Formula & Theory & Remark & Mass per unit volume [g/cc] \\
\hline
a-SnInGaAlO$_{x}$ (Sn:In:Ga:Al = 61:16:13:10) & ML-r2SCAN+rVV10 & a learned potential made the glass & 6.27 \\